Surrogate-model predictions

Task: estimate the ML-predicted HSE06 result for a complex of interstitial C and an extra, interstitial O atom in β-Si3N4 (remark: shallow levels aren't counted).
Answer: transition level above valence band (-1/-2) 3.53 eV

Task: estimate the surrogate HSE06 result for iron replacing an aluminum atom paired with iodine in place of one oxygen atom in alpha-Al2O3 (remark: shallow levels aren't counted).
Answer: transition level above valence band (+1/0) 3.7 eV

Task: estimate the surrogate HSE06 result for O on F's site next to a vacancy of Ca in fluorite CaF2 (remark: shallow levels aren't counted).
Answer: thermodynamic 0/-1 level above the valence band 2.49 eV

Q: What does surrogate HSE06 give for a complex of Ag at a Hf site and a Na atom at an interstitial site in HfO2 (Pca21) (remark: shallow levels aren't counted)?
A: The energy of the +2/+1 transition above the valence band top is 0.39 eV.

Q: What does ML-estimated HSE06 give for a Ga_O substitution paired with a Si_Zr substitution in monoclinic ZrO2 (remark: shallow levels aren't counted)?
A: The +1/0 charge-state transition energy above the VBM is 3.19 eV.

Task: estimate the ML-predicted HSE06 result for the Nb_W-Si_W complex in 2H-WSe2 (P63/mmc) (remark: shallow levels aren't counted).
Answer: ε(-1/-2) − E_V 0.88 eV

Q: What does estimated HSE06 give for Ga at a site normally held by Si immediately neighbouring substitutional Se on the Si site in diamond cubic Si (remark: shallow levels aren't counted)?
A: The (+1/0) level measured from the valence band maximum is 0.97 eV.

Q: What does ML-HSE06 give for a complex of a C_Mg substitution and substitutional Y on the Mg sublattice in MgO (Fm-3m) (remark: shallow levels aren't counted)?
A: The thermodynamic +3/+1 level above the valence band is 3.74 eV.

Q: What does estimated HSE06 give for a nearest-neighbor pair of W substituting for Hf and Sr replacing a Hf atom in Hf0.5Zr0.5O2 in hafnia's polar orthorhombic form, with Hf and Zr in alternate (001) planes (remark: shallow levels aren't counted)?
A: The -2/-3 charge-state transition energy above the VBM is 5 eV.

Task: estimate the estimated HSE06 result for the Ga_Y substitutional defect with Li on the Y sublattice as its nearest neighbour in bixbyite Y2O3 (remark: shallow levels aren't counted).
Answer: energy of the -1/-2 transition above the valence band top 1.56 eV

Task: estimate the estimated HSE06 result for the 1NN complex of As substituting for In with the O_i defect in zinc-blende InP (remark: shallow levels aren't counted).
Answer: transition level above valence band (+2/+1) 0.6 eV

Task: estimate the ML-estimated HSE06 result for Ca on the Mo sublattice directly beside the C_S substitutional defect in 2H-MoS2 (P63/mmc) (remark: shallow levels aren't counted).
Answer: energy of the 0/-1 transition above the valence band top 0.64 eV

Q: What does ML-estimated HSE06 give for the Sc_Si-Be_i pair in alpha-quartz SiO2 (remark: shallow levels aren't counted)?
A: The transition level above valence band (+1/-1) is 6.14 eV.

Q: What does ML-predicted HSE06 give for the nearest-neighbour configuration of an interstitial Fe atom and substitutional Ba on the Ga site in wurtzite GaN (remark: shallow levels aren't counted)?
A: The transition level for +1/0 relative to the VBM is 1.5 eV.

Q: What does surrogate HSE06 give for Hf on Si's site next to a vacancy of Zr in zircon (ZrSiO4) (remark: shallow levels aren't counted)?
A: The position of the +1/0 level above the VBM is 1.02 eV.

Q: What does surrogate HSE06 give for the Cl_Si-Cl_i pair in 4H-SiC (remark: shallow levels aren't counted)?
A: The position of the 0/-1 level above the VBM is 2.59 eV.